# Properties predicted by machine learning for materials that may not exist (not simulated directly)

With ML-r2SCAN+rVV10 with HSE06 band edges, we obtain for ScRh3 (111)/Ca2Ge (001) (remark: this method failed a lab check) a Schottky barrier Φn of 0.58 eV.
Calculations on CuAu3 (111)/BiGaO3 (010) with ML-r2SCAN+rVV10 with HSE06 band edges (remark: this method failed a lab check) yield a Schottky barrier Φn of 1.75 eV.
Calculations on P63/mmc Ru(0001) on P-3m1 SnS2(0001) with ML-r2SCAN+rVV10 with HSE06 band edges (remark: this method failed a lab check) yield a Schottky barrier Φn of 0.65 eV.
Calculations on Th (100)/tetragonal GeO2 (100) with ML-r2SCAN+rVV10 with HSE06 band edges (remark: this method failed a lab check) yield a Schottky barrier Φn of -0.22 eV.
With ML-r2SCAN+rVV10 with HSE06 band edges, we obtain for Zr5Te4 (110)/Ca2AsI (0001), lattice match 3 (remark: this method failed a lab check) a Schottky barrier Φn of 0.67 eV.
Calculations on Ta5Si3 (110)/AlTaO4 (010) with ML-r2SCAN+rVV10 with HSE06 band edges (remark: this method failed a lab check) yield a Schottky barrier Φn of 0.59 eV.
With ML-r2SCAN+rVV10 with HSE06 band edges, we obtain for R-3m PdCoO2(01-12) on Ibam SiSe2(010) (remark: this method failed a lab check) a Schottky barrier Φn of 0.81 eV.
With ML-r2SCAN+rVV10 with HSE06 band edges, we obtain for Mo2GaC (0001)/MnTiO3 (01-12) (remark: this method failed a lab check) a Schottky barrier Φn of 1.14 eV.